Estimates for ideal, clean interfaces

Crystal & Method & Remark & Work of separation [J/m²] \\
\hline
BaWO₄(001) with a NaCl(110) overlayer & ML-r²SCAN+rVV10 & - & 0.54 \\
Pd₃Te₂(010) with a Hf₃Te₂(001) overlayer & ML-r²SCAN+rVV10 & - & 0.71 \\
ThO₂(110) with a TaC(100) overlayer & ML-r²SCAN+rVV10 & this method failed a lab check: work of separation & 0.95 \\
R-3m Sb(01-15) on Pa-3 PdAs2(111) & ML-r²SCAN+rVV10 & - & 1.18 \\
K₂PdCl₄(201) with a GeS(001) overlayer & ML-r²SCAN+rVV10 & - & 0.36 \\
Ar(100) with a Zr₃O(10-11) overlayer & ML-r²SCAN+rVV10 & this method failed a lab check: work of separation & 0.15 \\
SrHg(100) with a ScB₂(11-20) overlayer & ML-r²SCAN+rVV10 & - & 1.79 \\
TiN(001) on a Mg-terminated MgB₂(0001) substrate & ML-r²SCAN+rVV10 & this method has passed no lab check, and failed one on pairs that react & 1.06 \\
Sr₃Sn₂O₇(100) with a NdS₂(100) overlayer & ML-r²SCAN+rVV10 & - & 1.12 \\
TaTe₄(100) with a Fe(110) overlayer & ML-r²SCAN+rVV10 & - & 1.45 \\
Zr₅Te₄(100) with an YGe₃(021) overlayer & ML-r²SCAN+rVV10 & - & 1.35 \\
Th(100) with a NbGa₃(001) overlayer & ML-r²SCAN+rVV10 & - & 2.66 \\
Fm-3m TaN(100) on Pm-3m ScPt(111) & ML-r²SCAN+rVV10 & - & 2.12 \\
AlSb(110) with a GeS(001) overlayer & ML-r²SCAN+rVV10 & - & 0.44 \\
PtSn(10-11) with an Ag(100) overlayer & ML-r²SCAN+rVV10 & - & 2.09 \\
tetragonal ZrO₂(001) with a Ti₃SiC₂(0001) overlayer & ML-r²SCAN+rVV10 & this method failed a lab check: work of separation & 3.31 \\